amorphous Hf42Al39Y12Sc7 oxynitride with 9% N; ML-r2SCAN (remark: a learned potential made the glass); static dielectric constant: 16